Approximate values from a learned model for known or invented materials:

ML-r2SCAN+rVV10 with HSE06 band edges predicts that a Re (0001) contact to 1L ZrS$_{2}$ (remark: this method failed a lab check) has an n-type Schottky barrier of 0.44 eV.
ML-r2SCAN+rVV10 with HSE06 band edges predicts that a PdBi$_{2}$ contact to 1L BiOI (remark: this method failed a lab check) has an n-type Schottky barrier of -0.48 eV.
ML-r2SCAN+rVV10 with HSE06 band edges predicts that a Pb (100) contact to 1L MoSSe (Se side down) (remark: this method failed a lab check) has an n-type Schottky barrier of 0.64 eV.
ML-r2SCAN+rVV10 with HSE06 band edges gives a PdBi$_{2}$ contact to 1L GeSe (remark: this method failed a lab check) an n-type Schottky barrier of 0.73 eV.
ML-r2SCAN+rVV10 with HSE06 band edges predicts that a Ru (0001) contact to 1L PdSe$_{2}$ (remark: this method failed a lab check) has an n-type Schottky barrier of 1.07 eV.
ML-r2SCAN+rVV10 with HSE06 band edges gives a Ta (110) contact to 1L MoS$_{2}$ (remark: this method failed a lab check) an n-type Schottky barrier of 0.88 eV.
ML-r2SCAN+rVV10 with HSE06 band edges gives a HfSiS contact to 1L Bi$_{2}$Te$_{3}$ (remark: this method failed a lab check) an n-type Schottky barrier of -0.31 eV.
ML-r2SCAN+rVV10 with HSE06 band edges gives monolayer ZrNCl on Ti(0001) (remark: this method failed a lab check) an n-type Schottky barrier of -0.23 eV.
ML-r2SCAN+rVV10 with HSE06 band edges gives an Au (111) contact to 1L Bi$_{2}$Se$_{3}$ (remark: this method failed a lab check) an n-type Schottky barrier of -0.69 eV.
ML-r2SCAN+rVV10 with HSE06 band edges gives monolayer MoS2 on Y(0001) (remark: this method failed a lab check) an n-type Schottky barrier of 0.53 eV.
ML-r2SCAN+rVV10 with HSE06 band edges gives monolayer ZrS3 on PtTe (remark: this method failed a lab check) an n-type Schottky barrier of 0.26 eV.
ML-r2SCAN+rVV10 with HSE06 band edges gives a Fe (100) contact to 1L Sb$_{2}$Te$_{3}$ (remark: this method failed a lab check) an n-type Schottky barrier of -0.22 eV.
ML-r2SCAN+rVV10 with HSE06 band edges gives a RuAl (110) contact to 1L GaS (remark: this method failed a lab check) an n-type Schottky barrier of 0.89 eV.
ML-r2SCAN+rVV10 with HSE06 band edges predicts that a TiTe$_{2}$ contact to 1L SnSe (remark: this method failed a lab check) has an n-type Schottky barrier of 1.42 eV.
ML-r2SCAN+rVV10 with HSE06 band edges gives a Cu$_{3}$Au (111) contact to 1L phosphorene (remark: this method failed a lab check) an n-type Schottky barrier of 0.45 eV.
ML-r2SCAN+rVV10 with HSE06 band edges predicts that a RuAl (110) contact to 1L InSe (remark: this method failed a lab check) has an n-type Schottky barrier of 0.84 eV.
ML-r2SCAN+rVV10 with HSE06 band edges predicts that a VTe$_{2}$ contact to 1L GaS (remark: this method failed a lab check) has an n-type Schottky barrier of 1.23 eV.
ML-r2SCAN+rVV10 with HSE06 band edges predicts that a Pd (111) contact to 1L PtS$_{2}$ (remark: this method failed a lab check) has an n-type Schottky barrier of 1.26 eV.
ML-r2SCAN+rVV10 with HSE06 band edges predicts that a ZrSiTe contact to 1L GeS (remark: this method failed a lab check) has an n-type Schottky barrier of 1.72 eV.
ML-r2SCAN+rVV10 with HSE06 band edges gives a NbC (100) contact to 1L MoSe$_{2}$ (remark: this method failed a lab check) an n-type Schottky barrier of 0.30 eV.
ML-r2SCAN+rVV10 with HSE06 band edges gives a NbC (100) contact to 1L HfSe$_{2}$ (remark: this method failed a lab check) an n-type Schottky barrier of 0.19 eV.
ML-r2SCAN+rVV10 with HSE06 band edges gives monolayer SnS on TaS2 (remark: this method failed a lab check) an n-type Schottky barrier of 1.91 eV.
ML-r2SCAN+rVV10 with HSE06 band edges predicts that a Rh (110) contact to 1L Sb$_{2}$Te$_{3}$ (remark: this method failed a lab check) has an n-type Schottky barrier of -0.08 eV.
ML-r2SCAN+rVV10 with HSE06 band edges predicts that an IrTe$_{2}$ contact to 1L PtTe$_{2}$ (remark: this method failed a lab check) has an n-type Schottky barrier of 0.74 eV.